Surrogate-model predictions

Task: estimate the ML-estimated HSE06 result for the Sc$_\text{Ga}$-Na$_\text{i}$ complex in hexagonal GaN.
Answer: binding energy of the complex for (Sc$_\text{Ga}$–Na$_\text{i}$)$^{•}$ from Sc$_\text{Ga}^{×}$ + Na$_\text{i}^{•}$ (positive if bound) 0.11 eV

Task: estimate the estimated HSE06 result for Mg on Hf's site next to P on O's site in monoclinic HfO2 (P21/c).
Answer: binding energy of the complex for (Mg$_\text{Hf}$–P$_\text{O}$)$^{•••}$ from Mg$_\text{Hf}$′′ + P$_\text{O}^{•••••}$ (positive if bound) 4.28 eV